Crystal  Space group  Functional  Result
AlCrW2O8  No. 13  ML-DFT-HSE06  clamped-ion dielectric permittivity ε(∞) 5.77
BeHgO2  No. 31  ML-DFT-r2SCAN  clamped-ion dielectric permittivity ε(∞) 6.11
Ba2Ca4Hf21O48  No. 148  ML-PBE0  clamped-ion dielectric permittivity ε(∞) 3.92
Ti2MnO6  No. 162  ML-DFT-HSE06  clamped-ion dielectric permittivity ε(∞) 7.13
Bi8MoAs7S24  No. 1  ML-DFT-r2SCAN  r2SCAN high-frequency relative permittivity 10.4
Na4Ca9Zr14In6N32  No. 52  ML-DFT-r2SCAN  clamped-ion dielectric permittivity ε(∞) 7.34
Sr2ZnTeO6  No. 87  ML-r2SCAN+U and HSE06  clamped-ion dielectric permittivity ε(∞) 3.71
Ba3PbRuO6  No. 167  ML-DFT-r2SCAN  r2SCAN high-frequency relative permittivity 5.84
TeMo2S4  C2/c  ML-DFT-HSE06  clamped-ion dielectric permittivity ε(∞) 12.0
BaCuCeS3  P-3  ML-DFT-HSE06  clamped-ion dielectric permittivity ε(∞) 5.56
Ag2ZrS3  P21/m  ML-DFT-r2SCAN  r2SCAN high-frequency relative permittivity 8.3
Ra3SnO5  No. 140  ML-DFT-HSE06  clamped-ion dielectric permittivity ε(∞) 3.71